Machine-learning estimates, not calculations

| Crystal | Space group | Case | Theory | Binding energy (positive if they attract) (Te_O(+2) + W_Hf(+2) → Te_O–W_Hf(+4)) [eV] |
|---|---|---|---|---|
| monoclinic HfO2 | P21/c | nearest-neighbour configuration of substitutional W on the Hf site and Te substituting for O | ML-estimated HSE06 | -0.38 |